Estimates from a network trained on simulations (not simulated directly)

Within ML-HSE06 + SOC, the junction between In₀.₃₇₅Al₀.₆₂₅As₀.₆₈₇₅Sb₀.₃₁₂₅ and GaAsSb (Sb fraction 0.5625) grown on InP₀.₅Sb₀.₅(110) (remark: this method failed a lab check) is found to have a valence band offset Ev(In₀.₃₇₅Al₀.₆₂₅As₀.₆₈₇₅Sb₀.₃₁₂₅) − Ev(GaAs₀.₄₃₇₅Sb₀.₅₆₂₅) of -0.41 eV.